| formula | symmetry | system | method | result |
|---|---|---|---|---|
| tetragonal BaSn2Te4 | I422, no. 97 | (110) slab | ML-DFT-r2SCAN | adsorption energy of H2O by r2SCAN -0.7 eV |
| monoclinic PbSn15Mg8Se32 | Cm, no. 8 | (001) slab | ML-RPBE | adsorption energy of CO by RPBE -0.1 eV |
| TaPd2Zn | Pmmn | (010) surface | an ML model of the study of adsorption in HSE06 (starting from r2SCAN's structures) | adsorption energy of NH3 by HSE06 -1.1 eV |
| orthorhombic InTi3N5 | Cmcm, no. 63 | (021) slab | ML-RPBE | adsorption energy of H by RPBE -0.8 eV |
| La3TaAl13Cu5 | Pmmm | (001) surface | an ML model of the study of adsorption in HSE06+D4 (starting from r2SCAN's structures) | adsorption energy of COOH by HSE06+D4 -2.0 eV |
| monoclinic Ca2Au7Ge2 | C2/m, no. 12 | (001) slab | ML-RPBE | adsorption energy of C by RPBE 4.1 eV |
| PdAuGe2 | P-3m1 | (01-12) surface | ML-RPBE | adsorption energy of O by RPBE 0.7 eV |
| orthorhombic BaCe3ZrN6 | Cmmm, no. 65 | (201) slab | an ML model of the study of adsorption in HSE06 (starting from r2SCAN's structures) | adsorption energy of CO by HSE06 -1.6 eV |
| eta-carbide Mo4Co2C | - | (111) slab | ML-RPBE | adsorption energy of H by RPBE -0.7 eV |
| cubic Ga8IrS7 | F-43m, no. 216 | (111) slab | ML-RPBE | adsorption energy of H by RPBE -0.4 eV |
| hexagonal BaW6N9 | P-62m, no. 189 | (21-30) slab | ML-RPBE | adsorption energy of O by RPBE -1.0 eV |
| orthorhombic MgNiAl4 | Cmcm, no. 63 | (001) slab | an ML model of the study of adsorption in HSE06 (starting from r2SCAN's structures) | adsorption energy of O by HSE06 -2.0 eV |
| rhombohedral Li3Nb3Tl2 | R3m, no. 160 | (0001) slab | ML-RPBE | adsorption energy of O by RPBE -1.4 eV |
| orthorhombic RhIr5Al6 | Cmmm, no. 65 | (131) slab | ML-DFT-r2SCAN | adsorption energy of C by r2SCAN 2.6 eV |
| Rb2RuTe3O12 | R-3m | (0001) surface | ML-DFT-r2SCAN | adsorption energy of H by r2SCAN -1.5 eV |
| tetragonal BiCu3As4 | I-42m, no. 121 | (102) slab | an ML model of the study of adsorption in HSE06 (starting from r2SCAN's structures) | adsorption energy of S by HSE06 0.1 eV |